# Properties predicted by machine learning for possibly hypothetical materials (not calculations)

With ML-r²SCAN, we obtain for Li$_5$Ga$_3$B$_6$Mo$_6$ (R3) a bulk elastic modulus of 125 GPa.